Estimated by a model fitted to DFT

We ran ML-estimated r2SCAN+rVV10 on hexagonal AuSn (0001) on rutile IrO2 (110) and found that its work of separation is 1.88 J/m².

We ran ML-estimated r2SCAN+rVV10 on Pm-3m SmRh(110) on I4/mcm W5Si3(101) and found that its work of separation is 3.6 J/m².

We ran ML-estimated r2SCAN+rVV10 on orthorhombic Ni3B (010) on rhombohedral Ba3As2O8 (0001) (remark: this method failed a lab check: work of separation) and found that its work of separation is 0.96 J/m².

We ran ML-estimated r2SCAN+rVV10 on cubic RhSi (111) on cubic Co2MnSi (111) and found that its work of separation is 4.77 J/m².